Formula, Space group, System, Functional, Result
ZnNb5Li9Sr3O21, Cc, -, ML-r2SCAN meta-GGA, high-frequency dielectric constant 3.98
single-layer SnSe2 supported on HfN (100), -, -, ML-r2SCAN+rVV10, rigid work of separation 2.98 J/m²
ScLaFr2O4, P-1, -, ML-r2SCAN meta-GGA, hole effective mass 3.7 mₑ
Ti2CaBa2O7, I4/mmm, (001) face, ML-r2SCAN+rVV10, IP 3.40 eV